Surrogate-model predictions

1. wurtzite gallium nitride, silver-sodium pair (Ag_Ga–Na_Ga): surrogate HSE06 (remark: shallow levels aren't counted) transition level above valence band (-3/-4) 2.79 eV
2. diamond cubic Si in Fd-3m, Se on Si's site next to interstitial Co: estimated HSE06 (remark: shallow levels aren't counted) transition level above valence band (+1/0) 1.02 eV
3. rhombohedral lithium tantalate in #161, migration of the cobalt interstitial, charge state 0: surrogate HSE06 migration barrier 0.85 eV
4. α-alumina, gallium-phosphorus pair (Ga_Al–P_Al): ML-HSE06 binding energy (positive if they attract) (Ga_Al(0) + P_Al(-2) → Ga_Al–P_Al(-2)) 0.2 eV
5. wurtzite beryllium oxide, barium-fluorine pair (Ba_Be–F_i): surrogate HSE06 binding energy (positive if they attract) (between neutral defects) 1.47 eV
6. α-quartz SiO2 in P3221, C on Si's site next to interstitial C: ML-estimated HSE06 (remark: shallow levels aren't counted) transition level above valence band (0/-1) 5.92 eV
7. 3C-SiC in F-43m, As on C's site next to a vacancy of Si: estimated HSE06 binding energy (positive if they attract) (As_C(+1) + v_Si(0) → As_C–v_Si(+1)) 2.17 eV
8. zinc-blende gallium phosphide in #216, migration of the hafnium interstitial, charge state +4: surrogate HSE06 migration barrier 2.42 eV
9. monoclinic zirconia in #14, migration of the copper interstitial, charge state 0: estimated r²SCAN migration barrier 1.82 eV
10. zinc-blende gallium arsenide in #216, boron-cadmium pair (B_Ga–Cd_Ga): ML-estimated HSE06 binding energy (positive if they attract) (B_Ga(0) + Cd_Ga(-1) → B_Ga–Cd_Ga(-1)) 0.11 eV
11. wurtzite aluminum nitride in #186, gallium-manganese pair (Ga_Al–Mn_Al): ML-predicted HSE06 (remark: shallow levels aren't counted) transition level above valence band (+2/+1) 0.68 eV
12. cubic scandium oxide in #206, scandium-site lanthanum complexed with the vanadium interstitial: estimated HSE06 binding energy (positive if they attract) (La_Sc(0) + vanadium_i(+1) → La_Sc–vanadium_i(+1)) 0.28 eV
13. zinc-blende aluminum arsenide in #216, diffusion of aluminum-site niobium via aluminum vacancies, charge state -1: ML-estimated HSE06 migration barrier 2.07 eV
14. monoclinic HfO2 in P21/c, La on Hf's site next to Mn on Hf's site: estimated HSE06 binding energy (positive if they attract) (Fermi level at mid-gap) 0.2 eV
15. IGZO in #10, beryllium-manganese pair (Be_Zn–Mn_Ga), alloy in an ordered configuration: ML-HSE06 binding energy (positive if they attract) (Be_Zn(0) + Mn_Ga(0) → Be_Zn–Mn_Ga(0)) 0.08 eV
16. beta-Ga2O3 in C2/m, Re on Ga's site next to Y on Ga's site: surrogate HSE06 (remark: shallow levels aren't counted) transition level above valence band (+3/+2) 1.44 eV